Approximate values from a learned model for known or invented materials:

Calculations on B<sub>5</sub>O<sub>15</sub>Pr<sub>3</sub>Yb<sub>3</sub> in P6<sub>3</sub>mc, #186 with ML-HSE (remark: 4f levels left out) yield an estimated bandgap of 1.77 eV. Calculations on Ba<sub>3</sub>CoO<sub>5</sub> in Pnma, #62 with ML-HSE yield an estimated bandgap of 2.47 eV. With ML-HSE, we obtain for Ba7PdRu8Te8O48 in C2 an estimated bandgap of 2.13 eV. With ML-G0W0 with spin-orbit coupling, we obtain for GeSb<sub>23</sub> in P3m1, #156 an estimated bandgap of 0.49 eV. Calculations on CMgV<sub>2</sub> in P-6m2, #187 with ML-HSE yield an estimated bandgap of 0.00 eV. With ML-HSE, we obtain for Be<sub>2</sub>Ca<sub>2</sub>Hf<sub>4</sub>O<sub>24</sub>Te<sub>3</sub>W in P312, #149 an estimated bandgap of 4.40 eV. With ML-HSE, we obtain for AtLa<sub>3</sub>O<sub>8</sub>ScTa in Cmcm, #63 an estimated bandgap of 3.37 eV. With ML-HSE, we obtain for O<sub>3</sub>P<sub>15</sub>W<sub>10</sub> in Cm, #8 an estimated bandgap of 0.00 eV. Calculations on LiTi12CrH15F3 in P3m1 with ML-HSE yield an estimated bandgap of 0.00 eV. Calculations on ordered ZnSiSb<sub>0.6</sub>As<sub>0.6</sub>P<sub>0.8</sub> in C2, #5 with an ML model of an optimally tuned hybrid with spin-orbit coupling yield an estimated bandgap of 1.48 eV. With ML-evGW0, we obtain for BiHoLa<sub>6</sub>O<sub>12</sub> in R-3, #148 (remark: 4f levels left out) an estimated bandgap of 4.88 eV. Calculations on BI<sub>4</sub>K in F-43m, #216 with ML-HSE yield an estimated bandgap of 3.24 eV. Calculations on ordered Cs<sub>2</sub>Mg<sub>0.125</sub>Cd<sub>0.875</sub>IBr<sub>3</sub> in Cm, #8 with ML-HSEsol yield an estimated bandgap of 3.95 eV. With ML-HSE, we obtain for C<sub>16</sub>H<sub>10</sub>HgN<sub>4</sub>S<sub>4</sub> in C2, #5 an estimated bandgap of 3.18 eV. Calculations on CdMg<sub>6</sub>O<sub>7</sub> in R3, #146 with ML-HSE yield an estimated bandgap of 4.44 eV. Calculations on Au<sub>3</sub>InMg<sub>2</sub>S<sub>6</sub>Sr in P2<sub>1</sub>/c, #14 with ML-GW (G₀W₀@HSE06) yield an estimated bandgap of 3.06 eV. With ML-DD-r²SCANH with spin-orbit coupling, we obtain for Ag<sub>2</sub>HgSSe<sub>3</sub>Sn in Cm, #8 an estimated bandgap of 0.59 eV. Calculations on Tb3FeScS7 in P63 with ML-HSE (remark: 4f levels left out) yield an estimated bandgap of 2.20 eV. With ML-HSE, we obtain for Si3NCl in Pmmn an estimated bandgap of 0.85 eV. With ML-DD-r²SCANH with spin-orbit coupling, we obtain for Ca<sub>12</sub>Cd<sub>8</sub>O<sub>3</sub>S<sub>2</sub>Se<sub>15</sub> in C2/c, #15 an estimated bandgap of 2.97 eV. Calculations on BrC<sub>2</sub>CdYb in P-1, #2 with ML-HSE yield an estimated bandgap of 0.00 eV. With ML-HSE, we obtain for Nb3Fe28Sn7Sb17Te11 in Immm an estimated bandgap of 0.03 eV. Calculations on ordered Mg<sub>0.875</sub>Hg<sub>0.0625</sub>Cd<sub>0.0625</sub>O in P4/mmm, #123 with an ML model of an optimally tuned hybrid with spin-orbit coupling yield an estimated bandgap of 3.64 eV. With ML-HSE, we obtain for CoNi<sub>4</sub>O<sub>12</sub>V<sub>3</sub> in P6<sub>3</sub>, #173 an estimated bandgap of 2.51 eV. Calculations on AlFeO<sub>4</sub>Zn in Imma, #74 with ML-HSE yield an estimated bandgap of 3.27 eV. With ML-HSE, we obtain for B<sub>2</sub>H<sub>13</sub>MgN<sub>3</sub> in P2<sub>1</sub>/c, #14 an estimated bandgap of 6.55 eV. Calculations on AlCr<sub>3</sub>Na<sub>4</sub>O<sub>8</sub> in R-3m, #166 with ML-HSE yield an estimated bandgap of 4.96 eV. With ML-HSE, we obtain for ordered LaGa<sub>4.5</sub>Al<sub>0.5</sub> in Cmmm, #65 an estimated bandgap of 0.00 eV. Calculations on Ni<sub>9</sub>SbSi<sub>2</sub> in P4/mmm, #123 with ML-HSE yield an estimated bandgap of 0.00 eV. Calculations on C<sub>12</sub>H<sub>8</sub>N<sub>2</sub>O<sub>4</sub>Zn in Fdd2, #43 with ML-HSE yield an estimated bandgap of 4.44 eV. With ML-HSE06 with spin-orbit coupling, we obtain for Cu<sub>3</sub>IrLuSb<sub>3</sub> in P4/nmm, #129 an estimated bandgap of 0.00 eV. With ML-HSE, we obtain for Bi<sub>7</sub>FeMo<sub>2</sub>O<sub>24</sub>W<sub>2</sub> in P1, #1 an estimated bandgap of 3.12 eV.